Surrogate-model predictions

Task: estimate the ML-r²SCAN+rVV10 result for orthorhombic AuSn4(010) on cubic Sc3InN(110).
Answer: work of separation 2 J/m²

Task: estimate the ML-r²SCAN+rVV10 result for cubic scandium trialuminide (111) on rhombohedral PdCoO2(01-15).
Answer: work of separation 3.6 J/m²

Task: estimate the ML-r²SCAN+rVV10 result for monoclinic Pd7Se2(10-1) on hexagonal Pt2B(0001).
Answer: work of separation 3 J/m²

Q: What does ML-r²SCAN+rVV10 give for hexagonal titanium diboride (10-12) on tetragonal silver gallium selenide (101) (remark: this method failed a lab check: work of separation)?
A: The work of separation is 2.5 J/m².

Task: estimate the ML-r²SCAN+rVV10 result for monoclinic molybdenum ditelluride (001) on orthorhombic Cr3C(001).
Answer: work of separation 2.1 J/m²

Q: What does ML-r²SCAN+rVV10 give for rhombohedral molybdenum disulfide (0001) on tetragonal silver aluminum sulfide (110)?
A: The work of separation is 0.2 J/m².

Task: estimate the ML-r²SCAN+rVV10 result for Fm-3m Ir2P(110) on I41/a BaWO4(001) (remark: this method failed a lab check: work of separation).
Answer: work of separation 0.6 J/m²

Task: estimate the ML-r²SCAN+rVV10 result for rhombohedral PtTe(0001) on cubic praseodymium dihydride (110).
Answer: work of separation 1.2 J/m²

Q: What does ML-r²SCAN+rVV10 give for I4/mmm TiAl3(112) on P21/c LaTaO4(001) (remark: this method failed a lab check: work of separation)?
A: The work of separation is 0.9 J/m².

Task: estimate the ML-r²SCAN+rVV10 result for Cu3Au(111)/Ti-terminated Mn5Si3-structured pentatitanium trisilicide (0001) (remark: this method has passed no lab check, and failed one on pairs that react).
Answer: work of separation 3.7 J/m²

Q: What does ML-r²SCAN+rVV10 give for Pm-3m TbMg(110) on I4/mcm W2B(001)?
A: The work of separation is 3.5 J/m².

Task: estimate the ML-r²SCAN+rVV10 result for trigonal actinium oxide (0001) on cubic magnesium sulfide (100).
Answer: work of separation 1.3 J/m²

Task: estimate the ML-r²SCAN+rVV10 result for I4/mmm WSi2(001) on P63/mmc LiO(10-12) (remark: this method failed a lab check: work of separation).
Answer: work of separation 6.6 J/m²

Task: estimate the ML-r²SCAN+rVV10 result for hexagonal Pt2Si3(0001) on cubic LaMg(111).
Answer: work of separation 2.7 J/m²

Q: What does ML-r²SCAN+rVV10 give for tetragonal tin(100) on rhombohedral trinickel diselenide (01-12)?
A: The work of separation is 0.7 J/m².

Task: estimate the ML-r²SCAN+rVV10 result for R-3m MoB2(10-14) on Fd-3m Si(100) (remark: this method failed a lab check: work of separation).
Answer: work of separation 2.8 J/m²

Task: estimate the ML-r²SCAN+rVV10 result for I-4 Ni3P(110) on C2/c Cu6Sn5(001).
Answer: work of separation 2.2 J/m²

Task: estimate the ML-r²SCAN+rVV10 result for strontium(111)/orthorhombic perovskite-structured lanthanum gallate (100) (remark: this method failed a lab check: a work of adhesion's change between two substrates).
Answer: work of separation 1.9 J/m²

Q: What does ML-r²SCAN+rVV10 give for nickel monoaluminide (110)/paratellurite-structured tellurium dioxide (101) (remark: this method failed a lab check: a work of adhesion's change between two substrates)?
A: The work of separation is 0.9 J/m².

Task: estimate the ML-r²SCAN+rVV10 result for trigonal AgScSe2(10-12) on cubic potassium sulfide (111).
Answer: work of separation 0.4 J/m²

Q: What does ML-r²SCAN+rVV10 give for P-62m Pd2Ge(11-21) on Pm-3m ScPt3(111)?
A: The work of separation is 3.3 J/m².

Task: estimate the ML-r²SCAN+rVV10 result for R-3m KHoS2(10-14) on I4mm Pb2ZrTiO6(110) [perovskite (100)].
Answer: work of separation 1.5 J/m²

Q: What does ML-r²SCAN+rVV10 give for Pm-3m TmTl(110) on P63/mmc NiSb(10-11)?
A: The work of separation is 2.5 J/m².

Task: estimate the ML-r²SCAN+rVV10 result for I4/mmm Pt2Si(112) on I41md TaP(001).
Answer: work of separation 4.3 J/m²

Task: estimate the ML-r²SCAN+rVV10 result for cubic PtAl(110) on monoclinic CuAl(001).
Answer: work of separation 3.3 J/m²

Task: estimate the ML-r²SCAN+rVV10 result for hexagonal rhenium(0001) on monoclinic niobium diantimonide (10-1).
Answer: work of separation 2.3 J/m²

Q: What does ML-r²SCAN+rVV10 give for cubic potassium bromide (100) on cubic hafnium oxide (110)?
A: The work of separation is 0.5 J/m².

Q: What does ML-r²SCAN+rVV10 give for monoclinic cobalt monogermanide (001) on cubic potassium magnesium fluoride (100) (remark: this method failed a lab check: work of separation)?
A: The work of separation is 0.9 J/m².

Task: estimate the ML-r²SCAN+rVV10 result for orthorhombic AlO2H(100) on trigonal SrGeTeO6(11-20).
Answer: work of separation 0.9 J/m²

Task: estimate the ML-r²SCAN+rVV10 result for indium monoselenide (0001) [P6_3/mmc] on cubic zirconia(111).
Answer: work of separation 0.3 J/m²

Q: What does ML-r²SCAN+rVV10 give for trigonal Ti6O(10-10) on orthorhombic zirconium monosilicide (001)?
A: The work of separation is 3.5 J/m².

Task: estimate the ML-r²SCAN+rVV10 result for hexagonal potassium antimonide (0001) on hexagonal scandium oxysulfide (0001).
Answer: work of separation 0.4 J/m²